Neither calculated nor measured, every value below is a machine-learned model's estimate of what the named method would find. Some random noise has been added.

We consider the ruthenium–barium complex (Ruᵢ–Ba_Si) in silicon-I, for which the estimated DFT-HSE06 complex binding energy for neutral pair from neutral constituents (isolated defects minus complex) is 2.77 eV.
The estimated DFT-HSE06 number for the pairing energy for neutral defects (energy released on pairing) of the Na-Sc pair (Na_{Ge}–Sc_{Si}) in zinc-blende Si0.5Ge0.5 (an ordered alloy) is about 2.8 eV.
We report the estimated DFT-HSE06 vacancy-dopant cluster binding energy (amount by which the neutral cluster lies below all its isolated neutral parts) for a vacant site bordered by two As and two Sb in substitutional positions in diamond cubic Si (Fd3̄m, No. 227) as 6.61 eV.
Result for Nb on Si's site next to Zr on Ge's site in zinc-blende SiGe (F-43m, an ordered alloy), estimated DFT-HSE06 level, Eb (isolated defects minus complex) for neutral pair from neutral constituents: 2.31 eV.
If estimated DFT-HSE06 is used for the defect in diamond-cubic Ge (Fd-3m) made by adding an interstitial F atom to a dopant-vacancy complex of composition Si2V, the resulting interstitial detachment energy (cost of moving the added interstitial far from the cluster, all species neutral) is about 2.64 eV.
